These calculated values have been blurred a little, so none is exact

formula; space group; case; method; remark; result
α-quartz SiO2; -; F_i defect in the first coordination shell of As at a site normally held by Si; approximate HSE06; F_i can rearrange into a lower defect; fixed-charge binding energy for As_Si(+1) + F_i(-1) → As_Si–F_i(0) 2.03 eV
4H-SiC; -; B on C's site next to Cl on C's site; approximate HSE06; -; binding energy (positive if they attract) (B_C(-1) + Cl_C(+2) → B_C–Cl_C(+1)) 0.68 eV
monoclinic HfO2; -; complex of a S_O substitution and a N_i interstitial; approximate HSE06; "S_O–N_i(+6) may not be converged; S_O–N_i can rearrange into a lower defect; N_i can rearrange into a lower defect; a level of S_O–N_i may be missing"; binding energy (attraction positive) for S_O(+4) + N_i(+2) → S_O–N_i(+6) -0.9 eV
HfZrO4; Pc; Ti at a site normally held by Hf adjacent to La at a site normally held by Zr, an ordered alloy; approximate HSE06; "the host may rearrange around La_Zr–Ti_Hf(+1); the host may rearrange around La_Zr(+2); the host may rearrange around Ti_Hf(+2)"; binding energy (positive if they attract) (Fermi level at the host's own trapped hole's level) 0.1 eV
wurtzite AlN; -; Be_Al substitution paired with Sc at an Al site; approximate HSE06; -; fixed-charge binding energy (q = 0) 0.48 eV
beta-Ga2O3; C2/m; complex of C at an O site and S substituting for O; approximate HSE06; "C_O–S_O(+6) may not be converged; the host may rearrange around C_O–S_O(+6)"; complex binding energy for total charge +6 -0.91 eV
c-Si; -; single P atom replacing Si and a single Si vacancy on neighbouring sites; approximate HSE06; -; binding energy for P_Si(+1) + v_Si(0) → P_Si–v_Si(+1) 1.08 eV
α-Al2O3; R-3c; Hf-on-Al substitution adjacent to F at a site normally held by O; approximate HSE06; "some electrons of F_O–Hf_Al(-4) may be the host's own; some electrons of Hf_Al(-2) may be the host's own"; fixed-charge binding energy for F_O(-1) + Hf_Al(-2) + e⁻ → F_O–Hf_Al(-4) 2.98 eV